Crystal & Method & Remark & Effective work function (EWF) [eV] \\
\hline
BaTl on amorphous ZrO2 & ML-DFT (r2SCAN) & a learned potential made the glass; this method failed a lab check & 3.5 \\
largely disordered SrW/a-HfO$_{2}$ interface, with 4.5 O/nm² at the interface & ML-DFT (r2SCAN) & a learned potential made the glass; this method failed a lab check & 3.3 \\
NbRe/a-ZrO$_{2}$ interface & ML-DFT (r2SCAN) & a learned potential made the glass; this method failed a lab check & 4.0 \\
largely disordered SrHf on amorphous Al2O3 with 2 O/nm² between them & ML-DFT (r2SCAN) & a learned potential made the glass; this method failed a lab check & 3.1 \\
largely disordered AlZn/a-SiO$_{2}$ interface & ML-DFT (r2SCAN) & a learned potential made the glass; this method failed a lab check & 3.9 \\
PtRe/a-HfO$_{2}$ interface & ML-DFT (r2SCAN) & a learned potential made the glass; this method failed a lab check & 4.6 \\
Ir$_{3}$Ni/a-SiO$_{2}$ interface & ML-DFT (r2SCAN) & a learned potential made the glass; this method failed a lab check & 4.8 \\
AgNb on amorphous HfO2 & ML-DFT (r2SCAN) & a learned potential made the glass; this method failed a lab check & 3.8 \\
crystalline Mo3HfC4 on amorphous Al2O3 & ML-DFT (r2SCAN) & a learned potential made the glass; this method failed a lab check & 4.1 \\
Pb3Si on amorphous HfO2 & ML-DFT (r2SCAN) & a learned potential made the glass; this method failed a lab check & 4.1 \\
GaRu on amorphous Al2O3 & ML-DFT (r2SCAN) & a learned potential made the glass; this method failed a lab check & 4.0 \\
crystalline Os3Tc on amorphous ZrO2 with 2 O/nm² between them & ML-DFT (r2SCAN) & a learned potential made the glass; this method failed a lab check & 4.6 \\